Properties predicted by machine learning for real and hypothetical materials (not first-principles results):

Cd3In2Te6 (C2), (021) surface by ML-r2SCAN+rVV10 => specific surface energy 0.44 J/m^2
cubic Y₆In₂N (Fm3̄m) by ML-r2SCAN+rVV10 => incompressibility 66 GPa
Sr2Rh3P3 (Immm), (010) surface by ML-DFT (r2SCAN) => work function φ 3.29 eV
monoclinic Cu₂TiSe₃ (C2/m), H at an interstitial site (Hᵢ) by ML-DD-RSH-CAM (remark: further charges may be stable) => donor level (0/+) above E_v 0.57 eV
amorphous (Ga₂O₃)₀.₅₄(In₂O₃)₀.₄₆ by ML-r2SCAN+rVV10 (remark: a learned potential made the glass) => mass density ρ_m 6.07 g/cm3
monoclinic Rb₄Mn₃TcCl₁₃ (P2/m) by ML-r2SCAN+U+rVV10 and HSE06 => static dielectric constant κ 7.4
monolayer PdSe2 on PdBi2 by ML-r2SCAN+rVV10 => work of separation without relaxation 0.44 J/m^2
cubic MgAg(110) contact on cubic CaS(100) by ML-r2SCAN+rVV10 with HSE06 band edges (remark: this method failed a lab check) => Φ_Bn 0.77 eV
triclinic C₁₈H₁₁IN₂O (P1̄) by ML-r2SCAN+rVV10 => conduction-band effective mass 6.0 m₀
orthorhombic KCu₂VS₄ (Ama2), vanadium-on-Cu antisite defect by ML-r2SCAN with HSE06 band edges (remark: further charges may be stable) => acceptor ionization energy (-/0) 1.67 eV
monoclinic BaFe₂(N₂O₇)F₂ (C2/m), at a temperature of 300 K by ML-r2SCAN+U => isotopically pure lattice thermal conductivity 1.52 W m-1 K-1
amorphous Ti55Sc23Si22 oxide by ML-hybrid DFT (HSE06) (remark: a learned potential made the glass) => estimated electronic band gap taking tail states into account 4.22 eV
Cu4Au4Zn3 (Immm) by ML-DFT (r2SCAN) => plasma frequency ω_p 7.64 eV
tetragonal MgBeGe₂P₄ (I4̄2m) by ML-hybrid DFT (HSE06) => estimated band gap 1.04 eV
monoclinic V₃Lu₂O₈ (Pc) by ML-r2SCAN+U and HSE06 => optical dielectric constant 5.48
amorphous Al₀.₆₆Si₀.₃₄O₁.₄₅₄N₀.₁₄₄ by ML-r2SCAN+rVV10 (remark: a learned potential made the glass) => elastic modulus (E) 132 GPa
La₃Ni/amorphous SiO₂ by ML-DFT (r2SCAN) (remark: a learned potential made the glass; this method failed a lab check) => metal gate effective work function 3.10 eV
amorphous Zr76B24 oxynitride with 25% N by ML-r2SCAN+rVV10 (remark: a learned potential made the glass) => elastic modulus (E) 132 GPa
hexagonal SrPd₅(112̄1) on NaCl-type LiI(100), fit 2 by ML-r2SCAN+rVV10 (remark: this method failed a lab check) => work of separation W_sep 0.90 J/m^2
CsCl-type HoMg(110) contact on scheelite ZrGeO₄(001) by ML-r2SCAN+rVV10 with HSE06 band edges (remark: this method failed a lab check; 4f levels left out) => Φ_Bn 0.94 eV
(102)-oriented monoclinic Ba₆Ge₂NF surface (P2₁/c) by ML-r2SCAN+rVV10 => specific surface energy 0.59 J/m^2
amorphous 37Ta₂O₅·55.1HfO₂·8Al₂O₃ by ML-DFT (r2SCAN) (remark: a learned potential made the glass) => ε_s 17.0
(032)-oriented triclinic Rb₃TiTe₃ surface (P1̄) by ML-r2SCAN+rVV10 => specific surface energy 0.25 J/m^2
WIr₃ contact on InAlAs₂(110) by ML-DFT (r2SCAN) => interface energy 1.28 J/m^2